Approximate values from a learned model (not first-principles results):

1. junction between LaScO3 and LaAl0.5In0.5O3, strained to CaZr0.75Ti0.25O3 (001): an ML model of a dielectric-dependent hybrid+SOC (remark: this method failed a lab check) valence band offset E_v(LaScO3) − E_v(LaAl0.5In0.5O3) 0.13 eV
2. Ga2AsSb (001) with a TiSi2 overlayer: ML-DFT (r2SCAN) interfacial energy σ 1.08 J m⁻²
3. Hf (0001)/CrB-type VB (101) stack: ML-r2SCAN+rVV10 (remark: this method failed a lab check) reversible work per unit area to separate the interface into two free surfaces 4.64 J m⁻²
4. MnAl2Br8 (manganese aluminum bromide) (P42/m, no. 84): ML-r2SCAN+U+rVV10 electron effective mass m* 5.4 m₀
5. SnClF (Pnma): ML-HSE06+D3 ΔH_f -1.78 eV/atom
6. NaBr (sodium bromide) (P63/mmc, no. 194): ML-DFT (r2SCAN) r2SCAN electronic dielectric constant 2.62
7. Ti10Al3Si4 (titanium aluminum silicide) (Pm-3m, no. 221): ML-DFT (r2SCAN) estimated electronic band gap 0.00 eV
8. Sr impurity in Ni at T = 400 K: ML-DFT (r2SCAN) free energy of solute segregation to grain boundaries -2.20 eV
9. InBr2 (indium bromide) (P-3m1, no. 164): ML-hybrid DFT (HSE06) ε_∞ 3.95
10. LiCaBO3 (P21/c), (100) surface, from the bulk band edges: ML-DFT (r2SCAN) ionization potential 6.21 eV
11. junction between KTa0.5Nb0.5O3 and BiInO3, strained to SrTiO3 (001): an ML model of a dielectric-dependent hybrid+SOC (remark: this method failed a lab check) conduction band offset E_c(BiInO3) − E_c(KTa0.5Nb0.5O3) 1.14 eV
12. Mo-Co-Cu compound Mo2CoCu2 (Immm, no. 71): ML-DFT (r2SCAN) direction-averaged coefficient of linear thermal expansion (CLTE) at 300 K 9.3 10⁻⁶/K
13. Ga3Mo12Se8S16 (Imm2), (110) surface: ML-DFT (r2SCAN) surface energy σ 0.61 J m⁻²
14. In3Te4 (P-43m): ML-DFT (r2SCAN) estimated electronic band gap 0.00 eV
15. Sc-Nb-Fe-Ir compound Sc5Nb15Fe9Ir3 (R-3, no. 148): ML-DFT (r2SCAN) estimated electronic band gap 0.00 eV
16. BL MnPS4: ML-r2SCAN+rVV10 (remark: this method failed a lab check) energy per unit area required to separate the layers 0.256 J m⁻²